Read every value below as a machine-learned estimate of what the stated method would give, not as a calculation or measurement. Some random noise has been added.

Going by estimated r2SCAN, the relaxed film-substrate work of separation for the Pd (111)-on-baddeleyite-structured ZrO2 (-111) interface carrying 4.5 atoms of F per square nanometre (remark: not checked against measurements) should be 1.01 J/m².
The short answer is that the estimated r2SCAN work of adhesion (energy per area to part the interface into relaxed surfaces, leaving the impurity where the energy is lower) for the In (101)-on-Ta-terminated Ta2N (0001) interface carrying Mn at a dose of 7.5e14 cm^-2 (remark: not checked against measurements) is 2.9 J/m².
For reference, the estimated HSE06 complex binding energy (neutral defects, energy released on pairing) for interstitial Cu next to interstitial vanadium in 2H-MoS2 (P63/mmc) is 0.48 eV.
The estimated r2SCAN prediction for the interface segregation energy (lowest-energy interface site minus semiconductor bulk site) of one Sb atom in place of a host Ge atom at the interface between Mo3Si and Ge (111) (remark: an idealized interface) is about -1.01 eV.
For a system consisting of interstitial B next to interstitial Co in Si2N2O (Cmc21), the estimated HSE06 pair binding energy for neutral defects (isolated defects minus complex) is about 3.4 eV.
For the pairing energy for neutral defects (positive means attraction) of a nearest-neighbor In_Ge–Na_i pair in Ge, estimated HSE06 yields 1.2 eV.
Density functional theory with estimated r2SCAN puts the interfacial work of separation (both surfaces relaxed, impurity retained by the one that binds it more strongly) for Hf-terminated SrHfO3 (101) coated with W (110), with P at 1.5 atoms per nm² at the boundary (remark: not checked against measurements) at 0.99 J/m².
In the case of an O vacancy defect neighboring substitutional Cl on the O site in hafnium silicate (HfSiO4) (I41/amd), the pairing energy for neutral pair from neutral constituents (> 0 is attractive) from estimated HSE06 is 1.7 eV.
Our estimated r2SCAN estimate of the interfacial segregation energy (energy at the preferred interface site, taking the semiconductor interior as zero) for interstitial Co at the interface between Yb3Ge5 and Ge (111) (remark: an idealized interface) is -2.2 eV.
The entry for a single N atom replacing Si at the Y0.6B0.4O1.5/Si (001) interface (remark: an idealized interface; a learned potential made the glass) records the estimated r2SCAN interfacial dopant segregation energy as -1.2 eV.
Going by estimated r2SCAN, the solute segregation energy (energy with the dopant at its preferred interface site less that with it in the semiconductor) for interstitial Zr at the interface between Ge0.3Si0.7O2 and Si (001) (remark: an idealized interface; a learned potential made the glass) should be about -2.5 eV.
Going by estimated HSE06, the Eb (neutral pair from neutral constituents, energy released on pairing) for a complex of the Pd interstitial and a Pd substitutional on Si (Pdᵢ–Pd_{Si}) in zinc-blende Si₀.₅Ge₀.₅ (chemically ordered alloy) should be about 1.9 eV.
